Output of a DFT surrogate for possibly hypothetical materials (not calculations).

According to ML-HSE06 with spin-orbit coupling where it matters, averaged at 300 K, over all directions, Hg2Te3Zn [Cc] has an average hole effective mass (HSE06) of 0.42 m_e.
According to ML-r2SCAN, F7Lu2Tl [Cmmm] has an effective hole mass of 4.1 m_e.